Machine-learning estimates, not calculations

With surrogate r2SCAN+rVV10, we obtain for a film of Cu3NbSe4(110) (P-43m) on HfSiO4(101) (I41/amd) an ideal work of separation of 0.7 J m⁻².
Calculations on a film of Mo2C(010) (Pbcn) on Ti5Se4(110) (I4/m) with surrogate r2SCAN+rVV10 yield an ideal work of separation of 2.57 J m⁻².